None of the values below was calculated or measured; each is a machine-learned estimate of what the named method would yield. Some random noise has been added.

The ML-predicted HSE06 hybrid DFT functional places the binding energy (positive if they attract) (between neutral defects) for interstitial Cr next to interstitial Na in zinc-blende SiGe (F-43m, an ordered alloy) at 1.1 eV.
With exchange and correlation described by ML-predicted HSE06 hybrid DFT, the Eb (energy released on pairing) for neutral defects for chlorine incorporated on the sulfur sublattice neighboring a native molybdenum interstitial (Cl_{S}–Mo_{i}) in 2H-moly disulfide is 0.14 eV.
Using ML-predicted HSE06 hybrid DFT, we find that the Eb (neutral defects, energy released on pairing) for the S-As pair (STe–AsCd) in CdTe is 0.1 eV.
For diamond cubic Si (Fd-3m) containing the H interstitial attached to a vacant site bordered by three Be in substitutional positions (remark: all defects neutral), the interstitial-to-cluster binding energy expected from ML-predicted HSE06 hybrid DFT is about 2.71 eV.
According to ML-predicted r2SCAN+rVV10, the relaxed adhesion energy (work per area to split the interface, minimized over which surface keeps the impurity) for the Au(001)/HfSiO4(100) (zircon structure) junction incorporating 2.6 atoms/nm² of C (remark: this method failed a lab check: a work of adhesion's change between two substrates) equals 1.0 J m⁻².
Q: What is the ML-predicted r2SCAN meta-GGA segregation energy per atom (most stable interface position minus a position inside the semiconductor) for the Pt/Ge(111) heterointerface hosting C occupying one Ge site (remark: an idealized interface)? A: -0.9 eV.
What does ML-predicted r2SCAN+rVV10 give for the work of separation after relaxation of an overlayer of Be(0001) on Ti-terminated TiB2(0001) (aluminium diboride structure) with N impurities at 6.3e14 cm⁻² at the buried interface (remark: this method has passed no lab check, and failed one on pairs that react)? 3.9 J m⁻².
[ML-predicted r2SCAN+rVV10] The work of separation after relaxation for the Pd(111)/BeAl2O4(100) (olivine structure) boundary decorated with a sheet density of 1.2e15 H atoms per cm² (remark: this method failed a lab check: a work of adhesion's change between two substrates) is about 1.6 J m⁻².
At the ML-predicted HSE06 hybrid DFT level, the pair binding energy (energy of the isolated neutral defects minus that of the neutral pair) for 1L MoSe2 containing the Zn adatom and a single Ru atom replacing Mo as nearest neighbours is 1.5 eV.
For TaN-terminated Ta2N(11-21) (ε-Fe2N structure) covered first with 13.7 Mg atoms per square nanometre and then with TiAl(101) (remark: not checked against measurements), we find the ML-predicted r2SCAN meta-GGA interfacial work of separation (both surfaces relaxed, impurity retained by the one that binds it more strongly) to be 1.6 J m⁻².
